{"formula": "Bi2TeS2", "sg": "R3m", "case": "temperature: 300", "xc": "ML-r2SCAN+rVV10", "mean lattice thermal conductivity with one isotope of each element at 300 K by the Boltzmann equation in r2SCAN [W/(m K)]": 1.76}